Machine-learning estimates, not calculations

Compound & Theory & Remark & Work of separation [J/m²] \\
\hline
cubic thallium chloride (100)/cubic LiAlSi(100) & estimated r2SCAN+rVV10 & - & 0.74 \\
Fm-3m ZrB12(100) on P63/mmc Dy(10-10) & estimated r2SCAN+rVV10 & - & 4.08 \\
hexagonal scandium monotelluride (10-13)/hexagonal LiPd(0001) & estimated r2SCAN+rVV10 & - & 2.69 \\
Im-3m W(110) on Pm-3m SrTiO3(100) & estimated r2SCAN+rVV10 & this method failed a lab check: work of separation & 2.19 \\
Fm-3m Au(110) on P-1 Ca2V2O7(001) & estimated r2SCAN+rVV10 & this method failed a lab check: work of separation & 0.72 \\
hexagonal cobalt(0001)/cubic ScRh3(111) & estimated r2SCAN+rVV10 & - & 4.06 \\
hexagonal ThNi2(0001)/tetragonal silver aluminum selenide (101) & estimated r2SCAN+rVV10 & this method failed a lab check: work of separation & 1.9 \\
orthorhombic YGe(010)/tetragonal copper(I) sulfide (100) & estimated r2SCAN+rVV10 & this method failed a lab check: work of separation & 1.8 \\
R-3m Ge4As2Te7(0001) on P2/c InTaO4(010) & estimated r2SCAN+rVV10 & - & 0.47 \\
CuPd(110)/zinc metatitanate (10−14) & estimated r2SCAN+rVV10 & this method failed a lab check: a work of adhesion's change between two substrates & 1.18 \\
titanium aluminide (101)/lead(II) oxide (001) & estimated r2SCAN+rVV10 & this method failed a lab check: a work of adhesion's change between two substrates & 0.59 \\
tetragonal barium titanate (110)/cubic boron phosphide (110) & estimated r2SCAN+rVV10 & - & 1.39 \\
orthorhombic Ru5Si3(110)/cubic rubidium chloride (110) & estimated r2SCAN+rVV10 & this method failed a lab check: work of separation & 0.59 \\
orthorhombic dimolybdenum carbide (010)/rhombohedral tellurium trioxide (01-12) & estimated r2SCAN+rVV10 & this method failed a lab check: work of separation & 4.9 \\
rhombohedral Mo3Te4(11-20)/hexagonal PtSb(10-10) & estimated r2SCAN+rVV10 & - & 0.66 \\
Pm-3n V3Ge(110) on Fm-3m Pt(110) & estimated r2SCAN+rVV10 & - & 7 \\